Values estimated by a neural network for real and hypothetical materials (not first-principles results):

According to ML-r2SCAN+U, Rb2MoCl2F4 (C2/m, no. 12) has an electron effective mass of 25.4 electron masses.
According to ML-r2SCAN+rVV10, Ga2P2HCl (Pmn21, no. 31) has an electron effective mass of 0.39 electron masses.
At the ML-r2SCAN+rVV10 level, Sr2HI2F (P-4m2) shows an electron effective mass of 0.57 electron masses.
According to ML-r2SCAN, Nd2Y2Sc3AlO12 (Pmm2, no. 25) has an electron effective mass of 1.65 electron masses.
At the ML-r2SCAN level, PaIrS4 (Immm, no. 71) shows an electron effective mass of 1.52 electron masses.
According to ML-r2SCAN+rVV10, Rb3VO3Se (R3c, no. 161) has an electron effective mass of 8.4 electron masses.
At the ML-r2SCAN level, Ag2Se2O7 (C2/m, no. 12) shows an electron effective mass of 0.44 electron masses.
According to ML-HSE06 with spin-orbit coupling where it matters, MgAl10O16 (R3m) has an electron effective mass of 0.42 electron masses.
According to ML-r2SCAN+rVV10, C17H12CaFN2O2 (C2/c, no. 15) has an electron effective mass of 6.6 electron masses.
According to ML-r2SCAN, TlBe2(BO3)F2 (R32) has an electron effective mass of 0.87 electron masses.
According to ML-r2SCAN, TlPtBrO6 (P-31c, no. 163) has an electron effective mass of 0.89 electron masses.
According to ML-r2SCAN+rVV10, Cs2ZrI2Br4 (I4/mmm, no. 139) has an electron effective mass of 1.88 electron masses.
According to ML-r2SCAN, P2Si3O9 (P63/m) has an electron effective mass of 1.45 electron masses.
According to ML-r2SCAN+U, ZnSnO3 (R3c) has an electron effective mass of 0.227 electron masses.
According to ML-r2SCAN, La3Y5HfO14 (P321, no. 150) has an electron effective mass of 1.24 electron masses.
At the ML-r2SCAN level, CrTeO4 (Cmc21) shows an electron effective mass of 1.96 electron masses.
At the ML-r2SCAN+U level, LiNiAsO4 (P2/c, no. 13) shows an electron effective mass of 0.48 electron masses.
According to ML-r2SCAN, Ge2B9SbAs8 (P21/m, no. 11) has an electron effective mass of 0.35 electron masses.
At the ML-r2SCAN+rVV10 level, AgBi3Te2I5Br (P3m1) shows an electron effective mass of 0.34 electron masses.
According to ML-HSE06 with spin-orbit coupling where it matters, NaBSe2 (P41212, no. 92) (carriers: electrons) has an electron effective mass of 0.76 electron masses.
At the ML-r2SCAN+rVV10 level, Cs2ScPuSe4 (P2/m, no. 10) shows an electron effective mass of 9.2 electron masses.
According to ML-r2SCAN+rVV10, C4H10O6Cu (C2/c, no. 15) has an electron effective mass of 24.5 electron masses.
At the ML-r2SCAN+rVV10 level, HfP2O3Cl8 (P-1, no. 2) shows an electron effective mass of 5.4 electron masses.
According to ML-r2SCAN, GdSbO4 (P21/c, no. 14) has an electron effective mass of 0.49 electron masses.
At the ML-r2SCAN level, Cs2KLaF6 (P21/c, no. 14) shows an electron effective mass of 0.53 electron masses.
According to ML-r2SCAN+rVV10, ordered SnTe0.25S0.75 (Pmn21, no. 31) has an electron effective mass of 0.35 electron masses.
According to ML-r2SCAN+rVV10, ZnCrFe2S4 (P-4m2, no. 115) has an electron effective mass of 2.15 electron masses.
At the ML-r2SCAN level, YInH6 (R-3m, no. 166) shows an electron effective mass of 0.38 electron masses.
At the ML-r2SCAN+rVV10 level, Cs2PdSb2 (Cmcm, no. 63) shows an electron effective mass of 0.71 electron masses.
At the ML-r2SCAN+rVV10 level, C12H24Br2FeCl24O6 (P-1, no. 2) shows an electron effective mass of 14.6 electron masses.
At the ML-r2SCAN level, Ca18MnZn8Cu3O28 (P21/c, no. 14) shows an electron effective mass of 1.38 electron masses.
According to ML-r2SCAN, SrTe2As4Pb2O21 (P-1, no. 2) has an electron effective mass of 0.77 electron masses.